Predictions of a model fitted to DFT for known or invented materials (not first-principles results).

With ML-r2SCAN with HSE06 band edges, we obtain for Co2Si in contact with InP(001) (remark: this method failed a lab check) an n-type Schottky barrier height of 0.37 eV.

Calculations on the KNb0.75Sb0.25O3/Ba0.5Ca0.5ZrO3 interface on a (001) NdGaO3 substrate with an ML model of a dielectric-dependent hybrid+SOC (remark: this method failed a lab check) yield a barrier height for electrons going from KNb0.75Sb0.25O3 to Ba0.5Ca0.5ZrO3 of 2.28 eV.

Calculations on amorphous Ni66Si21Nb13 oxide with ML-r2SCAN with HSE06's shift (remark: a learned potential made the glass; this method failed a lab check) yield a predicted Tauc band gap of 4.28 eV.

Calculations on the K0.5Na0.5SbO3/BaGeO3 interface on a (001) LSAT substrate with an ML model of a dielectric-dependent hybrid+SOC (remark: this method failed a lab check) yield a barrier height for electrons going from K0.5Na0.5SbO3 to BaGeO3 of -0.17 eV.

Calculations on Zr8Al6Cu3C3O14 (space group Cm) with ML-r²SCAN yield a Drude plasma frequency of 2.25 eV.

With ML-r²SCAN, we obtain for La2Sb in contact with AlAs(001) an interface energy per unit area of -0.75 J m-2.

Calculations on amorphous Hf80Al10In10 oxynitride with 50% N with ML-r²SCAN (remark: a learned potential made the glass) yield an ε(0) of 23.2.

Calculations on Mg4Se3S (space group P1) with ML-r2SCANh (remark: without LO-TO splitting) yield an ω_max(Γ) of 345 cm-1.